According to ML-r²SCAN with hybrid band edges, an amorphous Al0.9Si0.1N1.03/ML WSe2 stack (remark: a learned potential made the glass; this method failed a lab check) has a conduction band offset (insulator minus the semiconductor) of 0.91 eV.

According to ML-r²SCAN, ordered Ag2Hg0.125Zn0.875SiSe4 (space group I-4) has an enthalpy of formation of -0.46 eV/atom.

At the ML-r²SCAN level, the (001) facet of CHf2MoN (space group P4/nmm) shows a work function φ of 2.66 eV.

At the ML-HSE06 with spin–orbit coupling level, the In0.3125Ga0.6875As0.75Sb0.25/AlAs1−xSbx (x = 0.375) heterojunction, pseudomorphic on InP(001) (remark: this method failed a lab check) shows a conduction band lineup (second layer measured from the first layer) of 0.65 eV.

At the ML-r²SCAN+rVV10 with HSE06 band edges level, the ScB2 (11-20) [P6/mmm]/ZnSe (110) [F-43m] contact (remark: this method failed a lab check) shows a barrier height ΦBn of 0.68 eV.

At the ML-r²SCAN+rVV10 level, NaGaAs (space group C2/m) (temperature: 300) shows a lattice contribution to the thermal conductivity at room temperature (directional average, single isotope per element, r2SCAN + BTE) of 3.7 W/(m K).

At the ML-HSE06 level, Cd2SSe7Si3 (space group P1) shows an estimated band gap of 3.04 eV.

At the ML-r²SCAN with HSE06 band edges level, Eu on a β-Ga2O3 (100) substrate (remark: this method failed a lab check) shows a barrier height ΦBn of 0.02 eV.